Output of a DFT surrogate for real and hypothetical materials.

With ML-r²SCAN, we obtain for the (100) surface of Hf6Ta2WMg7C8 in No. 25 a surface energy of 1.23 J m-2. Calculations on the (001) surface of Zr6C5 in No. 139 with ML-r²SCAN yield a surface energy of 1.69 J m-2. With ML-r²SCAN, we obtain for the (104) surface of Mn4RhPd3 in No. 123 a surface energy of 1.71 J m-2. With ML-r²SCAN, we obtain for the (110) surface of Tl2In2Ga2Te9 in P-4 a surface energy of 0.25 J m-2. With ML-r²SCAN, we obtain for the (01-11) surface of Tl2ZrF6 in No. 164 a surface energy of 0.20 J m-2. Calculations on the (10-1) surface of Sr2La3Sn4 in P21/c with ML-r²SCAN yield a surface energy of 0.78 J m-2. With ML-r²SCAN, we obtain for the (111) surface of Ti7Co6Sn7Rh6 in Amm2 a surface energy of 1.74 J m-2. With ML-r²SCAN, we obtain for the (10-10) surface of OsIr in P-6m2 a surface energy of 3.14 J m-2. With ML-r²SCAN, we obtain for the (110) surface of scandium niobate in No. 13 a surface energy of 1.17 J m-2. With ML-r²SCAN, we obtain for the (120) surface of CaLa4B4 in No. 86 a surface energy of 0.71 J m-2. Calculations on the (10-10) surface of Hf6MnAs2 in No. 189 with ML-r²SCAN yield a surface energy of 1.70 J m-2. With ML-r²SCAN, we obtain for the (02-21) surface of YZnGaPd in No. 148 a surface energy of 1.25 J m-2.